A fitted model's guesses for real and hypothetical materials.

ML-HSE06 run on ordered Cs0.5Li0.5HgBr3 in R-3 finished: estimated E_gap = 3.27 eV
ML-r2SCAN run on Y2Hf3CN4 in R-3m (remark: without LO-TO splitting) finished: highest phonon wavenumber at q = 0 (without LO–TO splitting) = 632 cm⁻¹
ML-r2SCAN run on ZrPZn in Pnma finished: elastic shear modulus = 65 GPa
ML-r2SCAN+rVV10 with HSE06 band edges run on Fm-3m NdN(100) on R-3m B6As(0001), fit 2 (remark: 4f levels left out) finished: VBO (NdN relative to B6As) = 1.19 eV
ML-r2SCAN run on Hf2Ca3N4 in P-3m1, (0001) facet finished: surface energy σ = 0.60 J m⁻²
ML-r2SCAN run on LiRu3O8 in P-3m1 finished: estimated E_gap = 0.00 eV
ML-r2SCAN+rVV10 run on Ba8Pt3Bi3 in P4/m finished: elastic shear modulus = 14.8 GPa
ML-r2SCAN run on melt-quenched amorphous Al0.61Hf0.39O1.43N0.18 (remark: a learned potential made the glass) finished: static dielectric constant ε_0 = 13.3
ML-r2SCAN, from the Fermi surface run on Pd2Li3H4 in C2/m finished: direction-averaged plasma frequency = 4.84 eV
ML-r2SCAN+rVV10 with HSE06 band edges run on NiAl(110) contact to ML BiOCl (remark: this method failed a lab check) finished: φ_Bn = -0.01 eV
ML-r2SCAN+rVV10 run on amorphous Ge36Zn29Te35 (remark: a learned potential made the glass) finished: Young's modulus (Y) = 45.9 GPa
ML-HSE06 run on Ba2SiSe4 in P21/m, missing Si atom (remark: further charges may be stable) finished: (0/+1) charge transition level above the VBM = 0.77 eV
ML-r2SCAN run on CrHfP in Pnma finished: plasma frequency ω_p = 1.51 eV
ML-r2SCAN run on Mg2Sc3Cu5Si6Sn4 in P4mm finished: estimated E_gap = 0.00 eV
ML-r2SCAN run on melt-quenched amorphous As33Te17Se50 (at.%) (remark: a learned potential made the glass) finished: static dielectric constant ε_0 = 14.6
ML-r2SCAN run on RhYO3 in Pnma, neutral missing O atom, in the oxygen-rich limit finished: E_f = 3.90 eV
ML-r2SCAN+rVV10 with HSE06 band edges run on Pm-3m MgPd(111) on Pca21 ZrO2(100) (remark: this method failed a lab check) finished: φ_Bn = 1.01 eV
ML-r2SCAN+rVV10 run on Bi2Co3Sr3Xe2F32 in P212121 finished: bulk modulus B_0 = 31.3 GPa
ML-r2SCAN+rVV10 run on melt-quenched amorphous Ga2O3-SnO2-In2O3 (molar ratio 28.1:51.9:20) (remark: a learned potential made the glass) finished: Young's modulus (Y) = 121 GPa
ML-r2SCAN+rVV10 run on Al(100) contact to ML MoSi2N4 finished: unrelaxed work of separation W_sep = 0.30 J m⁻²
ML-r2SCAN run on Co3FeBe6La3P11 in I4mm finished: bulk modulus B_0 = 109 GPa
ML-RPBE run on PbY2O2 in I4/mmm, (001) surface finished: E_ads(H) from RPBE = -0.53 eV
an ML model of the study of adsorption in HSE06+D4 (starting from r2SCAN's structures) run on Cu2NbHf in R-3m, (10-14) facet finished: adsorption energy ΔE_H calculated with HSE06+D4 = -1.16 eV
ML-r2SCAN+rVV10 with HSE06 band edges run on ZnGa2O4(110)/LaScO3(100) heterostructure finished: VBO (ZnGa2O4 relative to LaScO3) = -0.19 eV
ML-r2SCAN+U run on BaNi3P2O8(OH)2 in R-3m (remark: without LO-TO splitting) finished: highest phonon wavenumber at q = 0 (without LO–TO splitting) = 3383 cm⁻¹
ML-r2SCAN run on Au2InSn in Pmmn finished: estimated E_gap = 0.00 eV
ML-r2SCAN+U run on RhCoO3 in Pmn21 finished: estimated E_gap = 0.04 eV
ML-r2SCAN+rVV10 run on melt-quenched amorphous Zr0.64Al0.17Hf0.14La0.05O1.45N0.3 (remark: a learned potential made the glass) finished: formation energy per atom (E_form) = -3.25 eV per atom
ML-r2SCAN with HSE06 band edges run on C11H13NO3 in P21, vanadium at the H position (remark: further charges may be stable) finished: (0/+1) charge transition level above the VBM = 2.32 eV
ML-r2SCAN+rVV10 run on Ag6TlRbI8 in C222 finished: m_h* = 0.93 m_e
ML-r2SCAN run on CaZnBi2 in I4/mmm, (101) surface finished: surface energy σ = 0.46 J m⁻²
ML-r2SCAN run on Mn dissolved in Co (hcp) at 800 K finished: free energy of grain boundary segregation = -0.22 eV